ML-r2SCAN predicts that tetragonal SrAu8In4 in #139 has a formation enthalpy of -0.32 eV/atom.
ML-r2SCAN predicts that rhombohedral ZnPt2Sn4 in #166 has an intraband plasma frequency of 5.69 eV.
an ML model of the study of a defect (r2SCAN, against HSE06's band edges) gives Co_Ge in tetragonal GeSiS4 in #82 (remark: further charges may be stable) a defect formation energy E_f (EF at midgap, most favorable chemical potentials) of 1.47 eV.
ML-r2SCAN predicts that MgLa on CdZnTe2 (110) has an areal energy density of the interface of -1.82 J m-2.
ML-r2SCAN gives tetragonal MgAl4Cr2Si2Pd in #139 a formation enthalpy of -0.25 eV/atom.
ML-r2SCAN predicts that a (100)-oriented orthorhombic SrAg3Al2 surface in #62 has a WF of 2.98 eV.
ML-HSE06 + SOC predicts that the Ga0.375Al0.625N/In0.3125Al0.5Ga0.1875N heterojunction, (0001) orientation, at the in-plane lattice constant of GaN (remark: this method failed a lab check) has a CBM of In0.3125Al0.5Ga0.1875N relative to Al0.625Ga0.375N of -1.11 eV.
ML-r2SCAN with HSE06 band edges gives N_Se in tetragonal MgBeSe2 in #122 (in the growth that favours it most) (remark: further charges may be stable) a defect formation energy E^f for a mid-gap Fermi level of 1.65 eV.
ML-r2SCAN+D3 predicts that a-Ga28B15Ge10Te25S22 (remark: a learned potential made the glass) has a formation energy per atom of -0.40 eV/atom.
an ML model of the study of a defect (r2SCAN+rVV10, against HSE06's band edges) gives H_i in orthorhombic SiS2 in #72 (remark: further charges may be stable) a defect formation energy E_f (EF at midgap, most favorable chemical potentials) of 2.14 eV.
ML-r2SCAN predicts that tetragonal CrIr4Zn2Si in #123 has a predicted band gap of 0.00 eV.
ML-r2SCAN gives Zr2Nb6Fe8Pd in P4mm a predicted band gap of 0.00 eV.